{"compound": "LuB2 on an AlGaAs2(001) substrate", "method": "ML-r²SCAN", "interface energy [J/m²]": 0.77}
{"compound": "Ti3Pt5 on a Si(111) substrate", "method": "ML-r²SCAN", "interface energy [J/m²]": 0.24}
{"compound": "VNi3 on Si(110), with segregated C", "method": "ML-r²SCAN", "interface energy [J/m²]": 0.15}
{"compound": "ZrGe2 on a GaAs(001) substrate", "method": "ML-r²SCAN", "interface energy [J/m²]": 0.17}